Rough figures, taken from calculations and perturbed at random

| Formula | Space group | System | Theory | Remark | Result |
|---|---|---|---|---|---|
| crystalline InGaZnO4, with Ga and Zn ordered in rows | - | W on In's site next to a vacancy of Zn | approximate HSE06 | - | +2/+1 ionization level above the VBM 0.46 eV |
| 4H-SiC | P63mc | S on C's site next to interstitial F | approximate HSE06 | - | binding energy of the 0 complex 0.58 eV |
| LiTaO3 | - | interstitial Si with charge +2, rhombohedral | approximate r2SCAN | - | diffusion barrier (in all three dimensions) 3.44 eV |
| fluorite CaF2 | - | V_Ca-H_i pair | approximate HSE06 | v_Ca–H_i(-3) may not be converged | defect-pair binding energy for v_Ca(-2) + H_i(-1) → v_Ca–H_i(-3) -1.04 eV |